Neural-network predictions for materials that may not exist (not simulated directly).

Calculations on La3Al2 (P4/mbm) with ML-r2SCAN yield a hyperbolic bandwidth of 0.000 eV.